Estimated by a model fitted to DFT

ML-estimated r²SCAN+rVV10 run on Pm-3m NiAl(111) on R-3m PtTe(0001) finished: W_sep = 1.9 J m-2
ML-estimated r²SCAN+rVV10 run on D0a Cu3Al (021)/hexagonal V2AlC (0001) junction finished: W_sep = 4.3 J m-2
ML-estimated r²SCAN+rVV10 run on rhombohedral Y2C (0001)/bct In (110) junction finished: W_sep = 2.2 J m-2
ML-estimated r²SCAN+rVV10 run on P42/mnm RuIn3(101) on Fm-3m HfO2(110) finished: W_sep = 0.9 J m-2
ML-estimated r²SCAN+rVV10 run on hexagonal La10Si8O3 (10-10)/rutile-type IrO2 (101) junction finished: W_sep = 3.6 J m-2
ML-estimated r²SCAN+rVV10 run on orthorhombic SiSe2 (010)/orthorhombic PdP2O6 (010) junction finished: W_sep = 0.2 J m-2
ML-estimated r²SCAN+rVV10 run on Re (0001)/ZrO2-terminated BaZrO3 (001) (cubic perovskite type) interface (remark: this method failed a lab check: a work of adhesion's change between two substrates) finished: W_sep = 1.4 J m-2
ML-estimated r²SCAN+rVV10 run on tetragonal PdHg (101)/orthorhombic BaPd (010) junction finished: W_sep = 1.5 J m-2